Estimated by a model fitted to DFT

surrogate r2SCAN+rVV10 predicts that the tetragonal FePt (001)/defect chalcopyrite ZnAl₂Se₄ (001) interface (remark: this method failed a lab check: work of separation) has an interface separation energy of 2 J/m².